These calculated values have been blurred a little, so none is exact

ZrO2 in P42/nmc, Zn migration by the interstitial mechanism, tetragonal, charge 0 / approximate r2SCAN (remark: The r2SCAN search in the smaller supercell gave a path whose top lies 0.3 eV above this path's highest saddle in that same cell; With this defect the whole of the smaller supercell can distort from the tetragonal structure, and fall in r2SCAN by 1.5 eV; The lowest form's or the saddle's largest moves, in the smaller cell and then in HSE06, add up to over 0.8 Å, so HSE06's value is less sure) / energy barrier for migration within the (0 0 1) plane 1.18 eV
GaSb, migration of the Hf_Ga–v_Ga pair, charge state -2 / approximate r2SCAN (remark: At the lowest form or the saddle a carrier is only weakly bound, and spreads over much of the supercell) / 3D migration barrier 1.82 eV
Nb, F interstitial migration / approximate r2SCAN / 3D migration barrier 0.39 eV
BN in No. 194, Mo interstitial migration, hexagonal, charge state +2, unpaired electrons: 2 / approximate r2SCAN / energy barrier for migration within the (0 0 1) plane 1.78 eV
O₄SiZr in No. 141, Au interstitial migration, zircon-type, charge state -1 / approximate r2SCAN / migration energy (Em) parallel to [0 0 1] 0.3 eV
Cu2O in Pn-3m, Hf migration by the interstitial mechanism, cuprite, charge +2 / approximate r2SCAN (remark: At the lowest form or the saddle a carrier is only weakly bound, and spreads over much of the supercell; The lowest form's or the saddle's largest moves, in the smaller cell and then in HSE06, add up to over 0.8 Å, so HSE06's value is less sure; At the highest saddle the closed shell isn't the lowest electronic state) / 3D migration barrier 0.62 eV
NTa in No. 187, migration of the Ti_Ta–v_Ta pair, WC-type / approximate r2SCAN / energy barrier for migration within the (0 0 1) plane 3.66 eV
Se₂W in No. 194, Co interstitial migration, bulk 2H, charge state 0, unpaired electrons: 1 / approximate r2SCAN (remark: At the lowest form or the saddle a carrier is only weakly bound, and spreads over much of the supercell) / energy barrier for migration within the (0 0 1) plane 0.75 eV
GeO₂ in No. 136, migration of the S_O–v_O pair, rutile, charge state 0 / approximate r2SCAN / 3D migration barrier 3.33 eV
MgO, Sb interstitial migration, charge state -1 / approximate r2SCAN / 3D migration barrier 0.92 eV
Ru in P63/mmc, W migration by the vacancy mechanism, hcp, on Ru's site, paired with a vacancy of Ru / approximate r2SCAN / 3D migration barrier 2.23 eV
LiO₃Ta in No. 161, C interstitial migration, rhombohedral, charge state -2 / approximate HSE06 (remark: The lowest form's or the saddle's largest moves, in the smaller cell and then in HSE06, add up to over 0.8 Å, so HSE06's value is less sure) / 3D migration barrier 1.04 eV
BeO in No. 186, Ti interstitial migration, wurtzite, charge state +2, unpaired electrons: 2 / approximate r2SCAN / energy barrier for migration within the (0 0 1) plane 1.57 eV
GaN, In interstitial migration, charge state +3 / approximate r2SCAN (remark: In r2SCAN a form with the displaced host atom further from the guest, or the host further rearranged, lies up to 0.3 eV below the lowest compact form) / energy barrier for migration within the (0 0 1) plane 1.03 eV
O₃Y₂ in No. 206, migration of the La_Y–v_Y pair, bixbyite, charge state -3 / approximate r2SCAN / 3D migration barrier 2.98 eV
CSi in No. 186, Al interstitial migration, 4H, charge state +1 / approximate HSE06 / energy barrier for migration within the (0 0 1) plane 1.12 eV
HfO₂ in No. 29, Pd interstitial migration, polar orthorhombic, charge state 0 / approximate r2SCAN / migration energy (Em) parallel to [0 0 1] 0.88 eV
Mo, migration of the W_Mo–v_Mo pair / approximate r2SCAN / 3D migration barrier 1.63 eV
N₂OSi₂ in No. 36, migration of the S_N–v_N pair, orthorhombic, charge state +2 / approximate r2SCAN (remark: At the highest saddle the closed shell isn't the lowest electronic state) / migration energy (Em) parallel to [0 0 1] 4.87 eV
AsB in No. 216, Fe interstitial migration, zinc-blende, charge state 0, unpaired electrons: 2 / approximate r2SCAN / 3D migration barrier 1.86 eV
AlN, migration of the Hf_Al–v_Al pair, charge state -2 / approximate r2SCAN / 3D migration barrier 2.84 eV
InP, Zr interstitial migration, charge state +4 / approximate r2SCAN / 3D migration barrier 2.17 eV
Ag, migration of the Mn_Ag–v_Ag pair / approximate r2SCAN / 3D migration barrier 0.71 eV
GaInO₄Zn in No. 10, W interstitial migration, ordered crystalline, charge state +4 / approximate r2SCAN (remark: In r2SCAN a form with the displaced host atom further from the guest, or the host further rearranged, lies up to 0.8 eV below the lowest compact form) / migration energy (Em) parallel to [0 1 0] 1.5 eV
O₂Ti in No. 136, Zn interstitial migration, rutile, charge state +2 / approximate HSE06 / migration energy (Em) parallel to [0 0 1] 0.18 eV
Si in Fd-3m, As migration by the interstitial mechanism, diamond-cubic, charge -1 / approximate HSE06 / 3D migration barrier 0.59 eV
SZn in No. 216, Si interstitial migration, zinc-blende, charge state +4 / approximate r2SCAN (remark: In r2SCAN a form with the displaced host atom further from the guest, or the host further rearranged, lies up to 0.5 eV below the lowest compact form) / 3D migration barrier 2.27 eV
Au in Fm-3m, Pd migration by the vacancy mechanism, fcc, on Au's site, paired with a vacancy of Au / approximate r2SCAN / 3D migration barrier 0.76 eV
La₂O₃ in No. 164, Zr interstitial migration, hexagonal, charge state +2, unpaired electrons: 2 / approximate r2SCAN / energy barrier for migration within the (0 0 1) plane 1.78 eV
FOY in No. 166, Ru interstitial migration, rhombohedral, charge state +1, unpaired electrons: 1 / approximate r2SCAN (remark: The lowest form's or the saddle's largest moves, in the smaller cell and then in HSE06, add up to over 0.8 Å, so HSE06's value is less sure) / energy barrier for migration within the (0 0 1) plane 3.34 eV
Rh, migration of the Nb_Rh–v_Rh pair / approximate r2SCAN / 3D migration barrier 2.22 eV
O₃Sc₂ in No. 206, H interstitial migration, bixbyite, charge state +1 / approximate r2SCAN / 3D migration barrier 0.91 eV